Learned estimates of DFT results for materials that may not exist (not simulated directly):

BP(001)/Zr5Si3 interface
functional: ML-r²SCAN
specific interface energy γ_i: 0.95 J/m2

AlGaN2(000-1)/AuCu interface
functional: ML-r²SCAN
specific interface energy γ_i: 1.85 J/m2

PbSe(110) (Fm-3m) with a V3Si(110) (Pm-3n) overlayer
functional: ML-r2SCAN+rVV10
remark: this method failed a lab check
interface separation energy: 2.74 J/m2

amorphous S58Sc42 oxide
functional: ML-r²SCAN
remark: a learned potential made the glass
ΔE_form: -2.74 eV/atom